Mg3Sc3Ir5Pt (P4/mmm, No. 123) by ML-DFT-r2SCAN -> states at Fermi level 0.283 per eV per atom
Ca4Ag3Au (P4/mmm) by ML-DFT-r2SCAN -> unscreened plasma energy of free electrons 6.13 eV
K2CaSnCl6 (Fm-3m, No. 225) by ML-r²SCAN+rVV10 shifted to the HSE06 gap -> Abbe number 21.8
Fm-3m SnTe(100) on P21/m HfS3(001) by ML-r²SCAN+rVV10 -> interface dipole -0.38 eV